Machine-learning estimates, not calculations

estimated r2SCAN+rVV10 predicts that the Ni3Sn4(001) (C2/m)/In(101) (I4/mmm) interface has an ideal work of separation (W_sep) of 1.39 J/m2.

estimated r2SCAN+rVV10 gives the Ta(110) (Im-3m)/AgScO2(11-20) (R-3m) interface (remark: this method failed a lab check: work of separation) an ideal work of separation (W_sep) of 2.92 J/m2.

estimated r2SCAN+rVV10 gives HfSi(111) (FeB structure) with a Sr(001) overlayer (remark: this method has passed no lab check, and failed one on pairs that react) a separation work of 1.52 J/m2.

estimated r2SCAN+rVV10 predicts that the HgPo(100) (Fm-3m)/ZrC(100) (Fm-3m) interface has an ideal work of separation (W_sep) of 1.19 J/m2.

estimated r2SCAN+rVV10 predicts that P-43m Cu3TaS4(100) on P63mc ZnO(11-20) has an ideal work of separation (W_sep) of 1.11 J/m2.

estimated r2SCAN+rVV10 gives MoN(10−10) (δ-MoN structure) with a Zn(0001) overlayer (remark: this method has passed no lab check, and failed one on pairs that react) a separation work of 1.35 J/m2.

estimated r2SCAN+rVV10 gives the YbPd(111) (Pm-3m)/RuB2(001) (Pmmn) interface an ideal work of separation (W_sep) of 3.1 J/m2.

estimated r2SCAN+rVV10 predicts that Pm-3n V3Si(100) on Fm-3m ThSe(100) has an ideal work of separation (W_sep) of 2.13 J/m2.